Estimates for ideal, clean interfaces

Within estimated r2SCAN+rVV10, P-3m1 Ag2F(01-11) on F-43m BeSe(110) (remark: this method failed a lab check: work of separation) is found to have a work of separation of 1 J m-2. Within estimated r2SCAN+rVV10, trigonal NiTe₂ (0001)/tetragonal Sn (110) is found to have a work of separation of 0.7 J m-2.